# A fitted model's guesses for materials that may not exist

Within ML-r2SCAN+rVV10 with HSE06 band edges, a fcc Pd (110)/monoclinic MgWO4 (010) Schottky contact (remark: this method failed a lab check) is found to have a Schottky barrier height for holes of 3.80 eV.